ML estimates for real and hypothetical materials (not calculations)

Compound, Functional, Remark, Result
"In0.4375Al0.5625As0.25Sb0.75/AlAsSb (Sb content 56.25%) interface, pseudomorphic on InP0.8125Sb0.1875(001)", ML-HSE06 with spin–orbit coupling, this method failed a lab check, electron barrier from the first layer into the second -0.07 eV
amorphous As89Sc11 oxide, ML-HSE06, a learned potential made the glass, predicted gap with tail states 4.49 eV